A fitted model's guesses for possibly hypothetical materials (not simulated directly)

a-Co–W–Cr (66 at.% Co, 22 at.% W and 12 at.% Cr) by ML-r²SCAN (remark: a learned potential made the glass) → mass density ρm 11.7 g/cm³
melt-quenched amorphous Ga–Si–As–Se (12 at.% Ga, 7 at.% Si, 27 at.% As and 54 at.% Se) by ML-r2SCAN+rVV10 (remark: a learned potential made the glass) → mass density ρm 4.3 g/cm³
melt-quenched amorphous Ge–Se–S (33 at.% Ge, 56 at.% Se and 11 at.% S) by ML-r2SCAN+rVV10 (remark: a learned potential made the glass) → mass density ρm 3.9 g/cm³
amorphous Ni49P30Si16W5 by ML-r²SCAN (remark: a learned potential made the glass) → mass density ρm 6.7 g/cm³
melt-quenched amorphous Hf0.73Zn0.27Ox by ML-r2SCAN+rVV10 (remark: a learned potential made the glass) → mass density ρm 8.8 g/cm³
melt-quenched amorphous Hf0.51Y0.49Ox by ML-r2SCAN+rVV10 (remark: a learned potential made the glass) → mass density ρm 7.4 g/cm³
amorphous Ta58B33In9 by ML-r²SCAN (remark: a learned potential made the glass) → mass density ρm 13.6 g/cm³
melt-quenched amorphous Hf0.61Al0.23P0.16Ox by ML-r2SCAN+rVV10 (remark: a learned potential made the glass) → mass density ρm 6.9 g/cm³
amorphous Sn54Sb24Zn15Si7 oxide by ML-r2SCAN+rVV10 (remark: a learned potential made the glass) → mass density ρm 6.0 g/cm³
amorphous Ni46Ti21Zr33 by ML-r²SCAN (remark: a learned potential made the glass) → mass density ρm 7.1 g/cm³
amorphous Pt62La21Sr17 oxide by ML-r2SCAN+rVV10 (remark: a learned potential made the glass) → mass density ρm 7.2 g/cm³
melt-quenched amorphous Hf-Zr-Si-O-N (cation ratio Hf:Zr:Si = 43:35:22, N/(N+O) = 0.14) by ML-r2SCAN+rVV10 (remark: a learned potential made the glass) → mass density ρm 6.7 g/cm³
melt-quenched amorphous Si–S (31 at.% Si and 69 at.% S) by ML-r2SCAN+rVV10 (remark: a learned potential made the glass) → mass density ρm 2.0 g/cm³
melt-quenched amorphous WZnOx (W:Zn = 84:16) by ML-r2SCAN+rVV10 (remark: a learned potential made the glass) → mass density ρm 5.5 g/cm³
amorphous In90Pb10 oxide by ML-r2SCAN+rVV10 (remark: a learned potential made the glass) → mass density ρm 7.0 g/cm³
melt-quenched amorphous Ge–Si–Te (53 at.% Ge, 10 at.% Si and 37 at.% Te) by ML-r2SCAN+rVV10 (remark: a learned potential made the glass) → mass density ρm 5.2 g/cm³